ML estimates for real and hypothetical materials (not calculations):

[ML-r2SCAN] Ag2HgSiS4 (I-42m, tetragonal): hole mass = 1.08 m_e
[ML-HSE06] Ti2GeO6 (Fddd): predicted band gap = 4.18 eV
[ML-r2SCAN] Ga0.09Ge0.39Se0.52 glass (remark: a learned potential made the glass): static dielectric constant = 19.0
[ML-r2SCAN] Li2CdPt3O8(100) (P4_332, cubic): ionization potential = 5.06 eV
[ML-r2SCAN] Ni0.22Ru0.21Si0.57 glass (remark: a learned potential made the glass; the modulus is about 15% above a fully relaxed glass's): Young's modulus = 155 GPa
[ML-r2SCAN+rVV10 with HSE06 band edges] orthorhombic Gd3NbO7(100) grown on cubic ScPtSb(110) (remark: 4f levels left out): valence offset (film less substrate) = -4.08 eV
[ML-r2SCAN] La6MgCo2(0001) (P-3c1, trigonal): work function = 2.93 eV
[ML-r2SCAN+rVV10] YVS4(011) (Ibca, orthorhombic), from the bulk band edges: ionization potential = 6.45 eV